Neural-network predictions for real and hypothetical materials (not simulated directly).

ZnMg2S3 [Cmc21], (010) facet / ML-r2SCAN+rVV10 / surface formation energy 0.70 J m⁻²